Approximate values from a learned model for possibly hypothetical materials:

According to ML-r2SCAN+rVV10, quasi-harmonic to first order, Bi$_{3}$ScZn$_{2}$S$_{8}$ (R-3m) has a mean linear thermal expansion at 300 K by r2SCAN of 9 10⁻⁶/K.
According to ML-HSE06 + SOC, the In$_{0.25}$Al$_{0.75}$As$_{0.4375}$P$_{0.5625}$–CdMgS (Cd fraction 0.25) heterointerface, (001) orientation, at the in-plane lattice constant of GaAs (remark: this method failed a lab check) has an electron barrier from the first layer into the second of -0.1 eV.